Machine-learning estimates, not calculations

ML-r2SCAN+rVV10 gives monoclinic TaSb2(001) on tetragonal CuGaS2(110) (remark: this method failed a lab check: work of separation) a work of interfacial separation of 2.14 J m-2.

ML-r2SCAN+rVV10 predicts that Os(0001) on PtCoO2(11−20) (delafossite structure) (remark: this method has passed no lab check, and failed one on pairs that react) has a work of separation (WoS) of 3.04 J m-2.

ML-r2SCAN+rVV10 gives monoclinic GeS2(001) on tetragonal TlInSe2(100) a work of interfacial separation of 0.2 J m-2.

ML-r2SCAN+rVV10 gives P4/mmm FePt(100) on Pnma Ir2Si(001) a work of interfacial separation of 4.01 J m-2.

ML-r2SCAN+rVV10 predicts that half-Heusler TmNiSb(110) on orthorhombic RbO(011) has a work of interfacial separation of 0.67 J m-2.

ML-r2SCAN+rVV10 predicts that tetragonal LaOBr(001) on defect chalcopyrite ZnAl2Te4(100) has a work of interfacial separation of 0.15 J m-2.

ML-r2SCAN+rVV10 gives P-421c Pd4Se(100) on Pnma CaSnO3(001) (remark: this method failed a lab check: work of separation) a work of interfacial separation of 1.53 J m-2.

ML-r2SCAN+rVV10 gives cubic NaBr(100) on tetragonal LaOF(100) a work of interfacial separation of 0.41 J m-2.

ML-r2SCAN+rVV10 predicts that P6/mmm NbAu2(10-10) on F-43m BeS(111)A (remark: this method failed a lab check: work of separation) has a work of interfacial separation of 2.06 J m-2.

ML-r2SCAN+rVV10 predicts that tetragonal FePt(100) on tetragonal CuAl2(110) has a work of interfacial separation of 3.85 J m-2.

ML-r2SCAN+rVV10 gives hexagonal PtSn(10-10) on 1T-PtTe2(0001) a work of interfacial separation of 0.67 J m-2.

ML-r2SCAN+rVV10 gives Pm-3m ScRh3(111) on R-3 CaSnO3(0001) (remark: this method failed a lab check: work of separation) a work of interfacial separation of 1.33 J m-2.